Predictions of a model fitted to DFT for possibly hypothetical materials (not first-principles results):

nickel oxide (100)/LiGaSn (110) [F-43m] junction / ML-r2SCAN+rVV10 with HSE06 band edges / conduction offset (film less substrate): 2.26 eV
rhombohedral Co17Sm2N3 (No. 166) / ML-r²SCAN (remark: 4f moments left out) / log moment slope with log volume: 0.73
InxGa1−xP (x = 0.25)/Ge1−xSnx (x = 0.0625), coherently strained to (001)-oriented GaAs / ML-HSE06 with spin–orbit coupling / predicted second layer's gap: 0.492 eV
Li2ZnNi3O8 (P213) / ML-r2SCAN, of the electrons alone, at long wavelengths / refractive index: 2.71
tetragonal Sr6O7 (No. 129), at 300 K / ML-r²SCAN / lattice thermal diffusivity: 1.33 mm²/s
rhombohedral GaAg12Mg7 (No. 160) / ML-r²SCAN / lowest plasmon: 7.9 eV
amorphous Se-Ge-In (25 at.% Ge and 13 at.% In, balance Se) / ML-r2SCAN+rVV10 (remark: a learned potential made the glass) / mean bond length: 2.502 Å
orthorhombic Cu2Ni8S (No. 71) / ML-r²SCAN / interband ε2 (5 eV): 5.99
orthorhombic AlZn2Pt3La3 (No. 38) / ML-r²SCAN / resistivity times mean free path: 17.7 ×10⁻¹⁶ Ω m²
tetragonal CaLaS4Ag2 (No. 83) / ML-r²SCAN / longitudinal sound speed: 4.41 km/s
Pa-3 PdSb2(111) on P4/mmm NbIr(101) / ML-r2SCAN+rVV10 / contact potential: 0.10 eV
Zn3Cu2Sn3 (Cmcm) / ML-r²SCAN / least unscreened plasma energy over polarisations: 5.40 eV
monoclinic Bi4Pd3Ca (No. 12) / ML-r2SCAN+rVV10 / states at the Fermi level: 0.397 per eV per atom
CaAgTlF6 (P42nm) / ML-r²SCAN / size of hydrostatic d: 0.27 pC/N
orthorhombic Pd13Ag3Ga7Zn4 (No. 59) / ML-r²SCAN / states at the Fermi level: 0.294 per eV per atom
Zr3Tl6Se4Br14Cl6 (C2/m) / ML-r2SCAN+rVV10 / predicted least direct gap: 2.16 eV
amorphous Si72N18H10 at 2.344 g/cm³ / ML-r2SCAN+rVV10 (remark: a learned potential made the glass) / mean bond length: 2.167 Å
tetragonal Pd3IrNi4 (No. 139) / ML-r²SCAN / cohesive energy: 4.71 eV/atom
rhombohedral Al2InY8 (No. 160) / ML-r²SCAN / interband ε2 (0.5 eV): 53
orthorhombic CuZr3Ti4 (No. 47) / ML-r²SCAN / permittivity at 633 nm (ε1): -6.2
trigonal SnAuF3 (No. 143) / ML-r2SCAN+rVV10 / cohesive energy: 3.99 eV/atom
trigonal BiGeSe3 (No. 162) / ML-HSE06+D3 / predicted band gap with spin-orbit coupling: 0.41 eV
hexagonal BeSiRu2O8 (No. 194) / ML-r²SCAN / mean phonon frequency: 461 cm-1
rhombohedral Ga2BaGe2O8 (No. 148) / ML-r²SCAN / refractive index: 1.73
triclinic Mo3PSeN9O9 (No. 2) / ML-DD-r2SCANH / excess of the least direct gap over the band gap by DD-r2SCANH: 0.033 eV
monoclinic Tb2C3N6 (No. 12), at 300 K / ML-r²SCAN / four phonon percent of heat carrying phonons scattering: 10.9
tetragonal Na2PtSe2O6 (No. 139) / ML-r²SCAN / hole density of states mass: 5.9 m_e
hexagonal Zn3Pt2La (No. 191) / ML-r²SCAN / mean interband ε2 from 800 to 2500 nm: 31.1
trigonal Ag2BaTe2 (No. 164) / ML-r2SCAN+rVV10 and r2SCAN / strongest infrared line: 113 cm-1
Pt3InF3 (Pm-3n) / ML-r²SCAN / permittivity at 633 nm (ε2): 11.5
TiMgCuIn (F-43m) / ML-r²SCAN / resistivity times mean free path: 21.9 ×10⁻¹⁶ Ω m²
tetragonal InKCaF6 (No. 102) / ML-r²SCAN / highest polar longitudinal frequency: 542 cm-1